Properties predicted by machine learning for real and hypothetical materials (not simulated directly):

Within ML-r2SCAN+rVV10, Cs3Bi2SbTe6 [C2/m] is found to have a hole mass of 1.2 m_e.
Within ML-r2SCAN+rVV10, (SiO2)0.883(La2O3)0.095(P2O5)0.022 glass (remark: a learned potential made the glass) is found to have a Young's modulus of 63 GPa.
the β-(AlxGa1−x)2O3 (x = 0.125)/β-AlxIn1−xGaO3 (x = 0.5) heterojunction, coherently strained to (010)-oriented β-Al1.25Ga0.75O3 was studied in an ML model of a dielectric-dependent hybrid + spin-orbit coupling (remark: this method failed a lab check), where its hole barrier from the first layer into the second equals -0.3 eV.
Si16N7O63H14 glass (at.%, 2.438 g/cc) was studied in ML-r2SCAN+rVV10 (remark: a learned potential made the glass), where its Young's modulus equals 96 GPa.
Within ML-r²SCAN, orthorhombic MnIn2F6 [Imma] is found to have a hole mass of 4 m_e.
Mn6Co5Rh [Immm] was studied in ML-r²SCAN, where its estimated band gap equals 0.0 eV.
BiTaCl4 [C2/m] was studied in ML-r2SCAN+U+rVV10 (remark: without LO-TO splitting), where its highest zone-center phonon frequency equals 317 cm-1.
Within ML-r2SCAN with HSE06 band edges, a Mg vacancy defect in orthorhombic Mg2NbBO6 [Pnma] (remark: further charges may be stable) is found to have a transition level above valence band (0/-1) of 1.4 eV.
Ge35Sb10Te15Se40 glass (at.%) was studied in ML-r2SCAN+D3 (remark: a learned potential made the glass), where its estimated gap without tail states equals 1.3 eV.
R-3m PtCoO2(0001) on Fd-3m Si(110), fit 2 was studied in ML-r2SCAN+rVV10 with HSE06 band edges (remark: this method failed a lab check), where its electron barrier equals 0.6 eV.
Within ML-r2SCAN with HSE06 band edges, V on Ta's site in GaTaO4 [P2/c] (remark: further charges may be stable) is found to have a transition level above valence band (+1/0) of 1.0 eV.
Within ML-r²SCAN, the (114) surface of Tl4In2O [I4/mmm] is found to have a surface energy of 0.3 J/m2.
Within ML-r2SCAN+rVV10 with HSE06 band edges, Cmc21 MoP2(010) on Cmc21 Al4CO4(010) (remark: this method failed a lab check) is found to have an electron barrier of 1.8 eV.
Within ML-r2SCAN+D4, the (100) face of orthorhombic NbTeS [Pnma] is found to have a work function of 5.3 eV.
BaLaBiZrO6 [C2/m] was studied in ML-GW (G0W0 from r2SCAN), where its estimated band gap equals 4.1 eV.
rhombohedral LiNiAl4As2 [R-3m] was studied in ML-r²SCAN, where its estimated band gap equals 0.0 eV.